Machine-learning estimates, not calculations

We ran ML-estimated HSE06 on a complex of a Sc_Hf substitution and tantalum in place of one hafnium atom in polar orthorhombic HfO2 and found that its defect-pair binding energy for Sc_Hf(-1) + Ta_Hf(-4) → Sc_Hf–Ta_Hf(-5) is -0.42 eV.
When tin on the germanium site next to a chromium atom at an interstitial site in diamond-cubic Ge in Fd-3m is calculated with ML-estimated HSE06, the binding energy of the neutral pair is 0.05 eV.
When the I_O substitutional defect in the first coordination shell of substitutional La on the Al site in α-Al2O3 in R-3c is calculated with ML-estimated HSE06, the stabilization energy of the pair in I_O(-1) + La_Al(0) → I_O–La_Al(-1) is 1.04 eV.
We ran ML-predicted HSE06 on substitutional C on the La sublattice next to an extra, interstitial Be atom in hexagonal La2O3 and found that its energy gain upon C_La(+1) + Be_i(0) → C_La–Be_i(+1) is 2.05 eV.
We ran ML-estimated HSE06 on the Li_i-Ni_i complex in zinc-blende InP and found that its energy released by the reaction Li_i(+1) + Ni_i(0) → Li_i–Ni_i(+1) is 0.14 eV.
When a nearest-neighbor pair of Pd replacing a Si atom and Cl on the C site in 4H-SiC is calculated with surrogate HSE06, the stabilization energy of the pair in Cl_C(+1) + Pd_Si(-1) → Cl_C–Pd_Si(0) is 3 eV.
When the nearest-neighbour pair of a vacant Al site and a vacancy left by a missing Al atom in w-AlN is calculated with ML-predicted HSE06, the charge-neutral pair binding energy is 0.84 eV.
We ran ML-HSE06 on aluminum substituting for zinc paired with beryllium substituting for indium in crystalline InGaZnO4, with Ga and Zn ordered in rows and found that its association energy for Al_Zn(+1) + Be_In(-1) → Al_Zn–Be_In(0) is 0.41 eV.
When Mn on the Ge site paired with a Ta atom occupying a Ge site in alpha-quartz GeO2 is calculated with ML-HSE06, the binding energy (positive if they attract) (between neutral defects) is 2.45 eV.
When W occupying one Zr site as a nearest neighbour of C on the Zr sublattice in monoclinic ZrO2 is calculated with ML-HSE06, the binding energy with the Fermi level at the host's own trapped hole's level is 0.06 eV.
We ran estimated HSE06 on the V_Si defect and the Sc-on-Si substitution on neighbouring sites in silicon and found that its pair binding energy (Sc_Si(-1) + v_Si(-1) → Sc_Si–v_Si(-2)) is 1.85 eV.
When a Li_i interstitial next to interstitial sodium in alpha-quartz SiO2 in P3221 is calculated with estimated HSE06, the Fermi-level-dependent binding energy at mid-gap is -1.1 eV.
When a complex of N at a site normally held by As and Ti at a site normally held by Al at nearest-neighbour separation in zinc-blende AlAs is calculated with ML-predicted HSE06, the pair binding energy for a Fermi level at the conduction band's bottom is 0.57 eV.
We ran ML-predicted HSE06 on Mn on Zn's site next to interstitial Cu in zinc-blende ZnS in F-43m and found that its binding energy (positive if they attract) (Fermi level at the conduction band's bottom) is 0.11 eV.
When the N_O-Nb_Ga pair in beta-Ga2O3 in C2/m is calculated with ML-predicted HSE06, the pair binding energy (N_O(-1) + Nb_Ga(+2) → N_O–Nb_Ga(+1)) is 1.44 eV.
When Zn on B's site next to Zn on B's site in bulk hexagonal BN is calculated with ML-predicted HSE06, the binding energy (positive if they attract) (Fermi level at the conduction band's bottom) is -1.14 eV.
When an extra Cu atom between lattice sites and the N_i defect on neighbouring sites in wurtzite GaN is calculated with ML-predicted HSE06, the binding energy when E_F lies at mid-gap is 0.44 eV.
We ran ML-estimated HSE06 on one Al atom in place of a host Zn atom and Nb at a site normally held by Zn on neighbouring sites in zinc-blende ZnSe in F-43m and found that its pair binding energy (Al_Zn(+1) + Nb_Zn(-1) → Al_Zn–Nb_Zn(0)) is 0.45 eV.
When iron in place of one tin atom beside substitutional carbon on the oxygen sublattice in tetragonal rutile SnO2 is calculated with ML-HSE06, the binding energy for C_O(0) + Fe_Sn(0) → C_O–Fe_Sn(0) is 0.98 eV.
When a nearest-neighbor pair of a Ti_Si substitution and La substituting for Zr in zircon, ZrSiO4 is calculated with ML-HSE06, the binding energy (positive if they attract) (La_Zr(+1) + Ti_Si(0) → La_Zr–Ti_Si(+1)) is 0.2 eV.
We ran estimated HSE06 on Sr in place of one Ga atom next to a H_i interstitial in zinc-blende GaP and found that its binding energy in the neutral charge state is 2.53 eV.
We ran surrogate HSE06 on an extra, interstitial F atom beside Ti substituting for Sn in α-SnO in P4/nmm and found that its complex binding energy, Ti_Sn(0) + F_i(-1) → Ti_Sn–F_i(-1) is 0.21 eV.
We ran surrogate HSE06 on the F_O-Cu_i complex in bixbyite In2O3 and found that its binding energy (positive if they attract) (F_O(+1) + Cu_i(+1) → F_O–Cu_i(+2)) is -0.25 eV.
We ran surrogate HSE06 on one Ag atom in place of a host Zr atom and substitutional Ag on the Zr site on neighbouring sites in Hf0.5Zr0.5O2 in hafnia's polar orthorhombic form, with Hf and Zr in alternate (001) planes and found that its energy released by the reaction Ag_Zr(-1) + Ag_Zr(0) → Ag_Zr–Ag_Zr(-1) is 0.94 eV.
When a C atom occupying a Si site next to a Na_i interstitial in β-Si3N4 in P63/m is calculated with ML-predicted HSE06, the binding energy in the neutral charge state is 2.81 eV.
When a nearest-neighbor pair of a Be atom at an interstitial site and Fe replacing a B atom in cubic BAs in F-43m is calculated with ML-HSE06, the binding energy (positive if they attract) (Fermi level at mid-gap) is 0.27 eV.
When a Be atom occupying a Si site next to a vacant O site in hafnon, HfSiO4 is calculated with ML-HSE06, the pair binding energy at total charge 0 is 3.39 eV.
We ran ML-HSE06 on Fe at a W site next to Ti on the W site in tungstenite (WS2) in P63/mmc and found that its reaction energy gain for Fe_W(0) + Ti_W(-2) → Fe_W–Ti_W(-2) is -0.08 eV.
When substitutional Zr on the Zn site and one La atom in place of a host Zn atom side by side in zinc-blende ZnTe is calculated with estimated HSE06, the binding energy (positive if they attract) (La_Zn(+1) + Zr_Zn(+2) → La_Zn–Zr_Zn(+3)) is -0.46 eV.
We ran ML-estimated HSE06 on substitutional Ge on the W site and Sc on the W sublattice on neighbouring sites in bulk 2H-WSe2 and found that its binding energy for E_F pinned at the conduction band's bottom is -1.28 eV.
When a nearest-neighbor pair of a Li_Ga substitution and a K_In substitution in In0.5Ga0.5As, with In and Ga in alternate (001) planes (the real alloy is mostly random) is calculated with surrogate HSE06, the binding energy of the 0 complex is 0.81 eV.